Estimates, from a fitted model

Columns: ML-estimated enthalpy of formation [eV/atom]; ML-estimated thermal conductivity [W m⁻¹ K⁻¹]
Ni3Rh, -0.02 90
Na$_3$Ag$_2$ intermetallic, -0.02 80
Al$_2$SiTe$_5$, -0.46 1.7
Si$_3$Pb, 0.16 11
Mn$_{0.8}$V$_{3.2}$N$_{0.8}$ (manganese vanadium nitride), -0.54 20
cubic YBr$_2$ (yttrium bromide) (Fm$\bar{3}$m), -1.94 1.8
RbGdH$_2$I$_4$O$_{11}$, -1.16 1.0
La$_3$Pt$_{11}$ intermetallic, -0.78 18
Nb$_{6.6}$Ni$_{6.4}$ intermetallic, -0.22 23
Ca(IF$_6$)F, -2.47 0.9
K3Li9As4, -0.71 2.9
Ir$_2$Sb (iridium antimonide), -0.07 11
Sb$_3$S$_4$, -0.29 1.2
KClO$_2$F$_2$, -1.07 0.9
Na$_9$MgSb$_3$O$_{13}$, -2.01 3.0
Al$_{0.8256}$Ta$_2$Si$_{0.0344}$ (aluminum tantalum silicide), -0.23 13
B$_2$C$_2$O$_2$, -1.33 37
hexagonal NbAl$_{1.66}$Cu$_{0.34}$ intermetallic (P6$_3$/mmc), -0.44 19
GdAlS3, -1.85 1.3
Pr3NbTe2S4F2, -2.29 1.0
CoH$_2$SeO$_5$, -1.05 2.3
Ta$_5$P$_4$ (tantalum phosphide), -0.84 13
Ag1.8K0.2SeO3, -0.74 0.58
Eu$_3$Pb$_5$ intermetallic, -0.63 9